Estimates, from a fitted model

For each compound: ML-estimated bandgap [eV]; ML-estimated Young modulus [GPa]; ML-estimated thermal conductivity [W/(m K)]; ML-estimated volume per atom [Å³]; ML-estimated Debye temperature Θ_D [K]
C1 Cl6 Hg3 Se2 | 3.4 16.2 0.38 26.9 117
Ca4 N4 Zr1 | 2.1 121 3.7 16.76 469
As6 Be4 K1 Y3 | 0.9 102 3.6 20.3 331
Cs0.6K2.4Sb | 1.1 17.4 0.62 40.3 158
Rb3InP2 | 1.2 24.0 1.1 35.5 170
AgYb(SeO4)2 | 3.2 65 2.0 13.93 279
NaEuSnSe4 | 1.3 31.0 0.9 28.4 163
ZrS0.81O1.19 | 3.6 163 6.5 14.64 462
Zn2TeSe | 2.2 69 6.9 25.2 249
Ag1 Cu1 Hg1 Se4 Si1 | 1.2 52 0.58 23.6 193
Sn0.42TePb0.58 | 0.09 62 1.8 32.5 182
In1.9Ag0.1Se2.9 | 1.5 38.6 1.3 28.0 180
Zn0.66Cd0.44Ag1.85GeSe0.1S4 | 2.3 53 0.54 22.0 242
In1 K1 O6 S2 | 4.8 37.3 2.0 15.31 279
Cr1 N2 O1 | 1.7 206 15 10.14 600
Sr0.96Ca0.04AgSb | 0.75 72 1.6 27.8 232
C3 Cu1 | 2.6 129 22 11.65 491
Ag1 In3 O5 | 2.6 128 7.2 13.49 347
CuGa0.94Al0.06SSe | 2.2 86 3.1 20.2 300
Ag2 O5 Sr2 Ti1 | 2.7 110 1.6 14.53 317
Cs1 Lu1 Se2 | 3.1 60 1.7 31.0 198
B4 Te9 Tl2 | 1.0 27.4 1.2 27.6 144
As1 Mg1 P1 Sr2 | 1.6 73 1.6 27.4 298
Bi1 Br1 Mg1 Te2 | 0.9 39.0 0.72 30.8 169
Li2 Se4 Sn1 Sr1 | 2.2 42.8 1.4 25.1 219
Mn0.1Mg0.9GeO3 | 4.3 203 6.9 10.62 626
Ba3FeS3.95O0.05Cl | 1.7 51 1.0 27.4 232
Rb6Ta0.66Nb3.34O22 | 3.6 38.3 1.1 16.99 239
I12 Ni3 Pd1 Rb2 | 1.1 16.2 0.63 36.4 109
Cl1 Eu1 Mo1 O4 | 2.7 71 3.2 16.56 282
Rb2Ti0.8Cr0.2Cl6 | 2.0 19.0 0.63 27.4 170
Cl11 Co1 Gd3 | 3.9 37.4 1.1 24.5 218